Calculated results with some random noise added

When a vacancy of O next to a vacancy of O in InGaZnO4 (space group P2/m) (an ordered alloy) is calculated with approximate HSE06, the energy lowering upon pairing, v_O(0) + v_O(0) → v_O–v_O(0) is -0.08 eV. We ran approximate HSE06 on the 1NN complex of the C interstitial with As occupying one C site in diamond and found that its transition level above valence band (0/-1) is 4.44 eV. We ran approximate r2SCAN on the +2 state of Ca atom at an interstitial site in Si3N4 (space group P63/m) (β-phase) and found that its migration barrier (along [0 0 1]) is 0.21 eV. We ran approximate HSE06 on the C_O substitutional defect with the Si_Hf substitutional defect as its nearest neighbour in HfZrO4 (space group Pc) (an ordered alloy) and found that its transition level above valence band (+1/-2) is 3.62 eV. We ran approximate HSE06 on a Mg atom occupying a Ga site paired with S on the As site in zinc-blende GaAs and found that its charge-neutral pair binding energy is 2.01 eV. When the Ga_Si-Sb_Si pair in SiGe, ordered as zinc blende (the real alloy is random) is calculated with approximate HSE06, the binding energy evaluated at mid-gap is 0.2 eV. When the nearest-neighbour configuration of Te at a site normally held by Sb and one Te atom in place of a host Sb atom in zinc-blende GaSb (space group F-43m) is calculated with approximate HSE06, the binding energy (attraction positive) for Te_Sb(+1) + Te_Sb(+1) → Te_Sb–Te_Sb(+2) is 0.02 eV. When one Sc atom in place of a host Zr atom immediately neighbouring Ta occupying one Zr site in monoclinic ZrO2 is calculated with approximate HSE06, the +2/+1 charge-state transition energy above the VBM is 0.21 eV. When Mg on In's site next to interstitial F in bixbyite In2O3 is calculated with approximate HSE06 (remark: Mg_In–F_i(0) can rearrange into a lower defect; Mg_In–F_i can rearrange into a lower defect), the 0/-1 thermodynamic level below the CBM is 2.04 eV. We ran approximate HSE06 on a vacancy of La next to a vacancy of O in hexagonal La2O3 (remark: the host may rearrange around v_La–v_O(+2); a lower state of v_La–v_O(+2) may be missing; the host may rearrange around v_La–v_O(+1)) and found that its transition level above valence band (+2/+1) is 0.85 eV. When substitutional N on the O site and the Y_Ge substitutional defect side by side in quartz-type GeO2 is calculated with approximate HSE06 (remark: N_O–Y_Ge can rearrange into a lower defect; Y_Ge can rearrange into a lower defect), the binding energy (positive if they attract) (N_O(-1) + Y_Ge(-1) → N_O–Y_Ge(-2)) is -0.75 eV. We ran approximate HSE06 on niobium on the tungsten site beside substitutional nitrogen on the sulfur sublattice in 2H-WS2 (space group P63/mmc) and found that its binding energy associated with N_S(0) + Nb_W(-1) → N_S–Nb_W(-1) is 0.12 eV.